Within ML-r2SCAN+rVV10, the Fm-3m Al(111)/F-43m AlAs(110) interface (remark: this method failed a lab check) is found to have an interfacial work of separation of 0.8 J m-2.

the P4/mmm MnPt(110)/P2_12_12_1 BeO2H2(011) interface was studied in ML-r2SCAN+rVV10 (remark: this method failed a lab check), where its interfacial work of separation equals 0.8 J m-2.

Within ML-r2SCAN+rVV10, the Im-3m Nb(100)/Fd-3m PrPt2(110) interface (remark: this method failed a lab check) is found to have an interfacial work of separation of 3.9 J m-2.

Within ML-r2SCAN+rVV10, the P6/mmm AlB2(10-11)/I-42d CuInSe2(110) interface (remark: this method failed a lab check) is found to have an interfacial work of separation of 0.9 J m-2.

Fdd2 PtF4(100) on P63/mmc TaS(0001) was studied in ML-r2SCAN+rVV10 (remark: this method failed a lab check), where its interfacial work of separation equals 5.0 J m-2.

Within ML-r2SCAN+rVV10, the Pna2_1 BeSiN2(010)/F-43m ZnTe(110) interface (remark: this method failed a lab check) is found to have an interfacial work of separation of 0.6 J m-2.

the Cm InGa3N4(010) [wurtzite (11-20)]/R-3m RbHoO2(10-14) interface, fit 2 was studied in ML-r2SCAN+rVV10 (remark: this method failed a lab check), where its interfacial work of separation equals 1.3 J m-2.

the P6_3/mcm Ti5Si3(10-10)/C2/m Ga2O3(100) interface, fit 2 was studied in ML-r2SCAN+rVV10 (remark: this method failed a lab check), where its interfacial work of separation equals 2.5 J m-2.

Within ML-r2SCAN+rVV10, the Cmcm CaSO4(100)/I4/mmm Li2CN2(101) interface (remark: this method failed a lab check) is found to have an interfacial work of separation of 0.6 J m-2.

Within ML-r2SCAN+rVV10, the P6_3/mmc Ti2GaN(0001)/Cmcm BaPd(111) interface, fit 3 (remark: this method failed a lab check) is found to have an interfacial work of separation of 2.4 J m-2.

P4/mmm CuAu(110) on P63/mmc MoTe2(0001) was studied in ML-r2SCAN+rVV10 (remark: this method failed a lab check), where its interfacial work of separation equals 0.9 J m-2.

the R-3m NaRhO2(0001)/Fd-3m Mg2GeO4(110) interface was studied in ML-r2SCAN+rVV10 (remark: this method failed a lab check), where its interfacial work of separation equals 1.6 J m-2.

Within ML-r2SCAN+rVV10, the P-3m1 La2O2Se(0001)/P-3m1 CaMg2N2(10-11) interface, fit 4 (remark: this method failed a lab check) is found to have an interfacial work of separation of 0.9 J m-2.

Within ML-r2SCAN+rVV10, the I4_1/amd YSi2(103)/Pnma CoB(210) interface (remark: this method failed a lab check) is found to have an interfacial work of separation of 2.8 J m-2.

the P6_3/mmc Hf2S(0001)/R-3c InF3(01-12) interface was studied in ML-r2SCAN+rVV10 (remark: this method failed a lab check), where its interfacial work of separation equals 4.0 J m-2.

Within ML-r2SCAN+rVV10, R32 Ni3Se2(10-11) on I4/mmm Nd2O2Te(101) (remark: this method failed a lab check) is found to have an interfacial work of separation of 0.7 J m-2.